Approximate values from a learned model for possibly hypothetical materials (not calculations):

crystal; space group; theory; result
RbPb6O8; #14; ML-r²SCAN; volume 19.9 Å³/atom
Ir4BaB4; #86; ML-r²SCAN; mass density 13.1 g/cm³
CaInRbF6; #102; ML-r2SCAN shifted to the HSE06 gap; threshold energy for direct absorption of 1 per micrometer 7.95 eV
La2O3; Pbca; ML-r2SCAN shifted to the HSE06 gap; index of refraction along c at a wavelength of 589 nm 2.04